Predictions of a model fitted to DFT:

Compound & Symmetry & System & Theory & Remark & Result \\
\hline
cubic BaF$_2$(110)/rhombohedral Al$_2$O$_3$(0001) heterojunction, fit 2 & - & - & ML-r2SCAN+rVV10 with HSE06 band edges & - & VBM of BaF$_2$ relative to Al$_2$O$_3$ -2.05 eV \\
orthorhombic Ir$_3$Ag$_9$ScLa$_3$Ca$_3$Ba (1 5 0) surface & Cmcm & - & ML-RPBE & - & energy of hydrogen adsorption with the revised Perdew–Burke–Ernzerhof (RPBE) functional -0.55 eV \\
orthorhombic CrScSr$_2$O$_5$ & Cmc2$_1$ & - & ML-r2SCAN meta-GGA & - & K$_0$ 109 GPa \\
fcc rhodium metal & - & dilute-limit Pt incorporation & ML-r2SCAN meta-GGA & - & solution energy E$_{sol}$ (elemental solute reference) -0.08 eV \\
R-3m PdCoO2(0001) on R3c Ag3AsSe3(11-20) & - & - & ML-r2SCAN+rVV10 & this method failed a lab check & ideal work of separation (W$_{sep}$) 2.73 J m-2 \\
a-Ta-Si-O-N (cation ratio Ta:Si = 58:42, N/(N+O) = 0.3) & - & - & ML-r2SCAN meta-GGA & a learned potential made the glass & formation energy per atom -2.26 eV per atom \\
P-3m1 MgCl2(0001) on P-3m1 MgBe2N2(0001) & - & - & ML-r2SCAN+rVV10 & this method failed a lab check & ideal work of separation (W$_{sep}$) 0.24 J m-2 \\
monoclinic Al$_2$Sr$_2$O$_5$ & C2/m & - & ML-r2SCAN meta-GGA & - & electronic part of the relative permittivity (ε$_{el}$) 3.00 \\
cubic Ta$_3$Al$_2$C(100) on a cubic InP(100) substrate, fit 2 & - & - & ML-r2SCAN+rVV10 with HSE06 band edges & this method failed a lab check & n-type Schottky barrier 0.50 eV \\
film of hexagonal V$_2$AlC(0001) on orthorhombic SiS$_2$(010) & - & - & ML-r2SCAN+rVV10 & this method failed a lab check & ideal work of separation (W$_{sep}$) 2.54 J m-2 \\
MoO2I2 & I4/m & (110) surface & ML-r2SCAN+D4 & - & VBM depth below vacuum 5.90 eV \\
Ti & P6/mmm & dilute Zr solute & ML-r2SCAN meta-GGA & - & solution energy E$_{sol}$ (elemental solute reference) 0.29 eV \\
triclinic TlBe$_2$Pu$_3$Cs$_6$O$_{15}$ & P1 & - & ML-r2SCAN meta-GGA & - & estimated bandgap energy 1.00 eV \\
orthorhombic GaCo$_5$Sc$_{12}$ & Immm & - & ML-r2SCAN meta-GGA & - & formation energy per atom -0.24 eV per atom \\
tetragonal KP$_3$ (1 1 0) surface & I-42d & - & ML-r2SCAN+rVV10 & - & γ$_{surf}$ 0.34 J m-2 \\
In$_{0.5}$Al$_{0.5}$P/In$_{0.5625}$Ga$_{0.4375}$As heterojunction grown on AlP(110) & - & - & ML-HSE06 + spin-orbit coupling & this method failed a lab check & VBM of In$_{0.5}$Al$_{0.5}$P relative to In$_{0.5625}$Ga$_{0.4375}$As -1.03 eV \\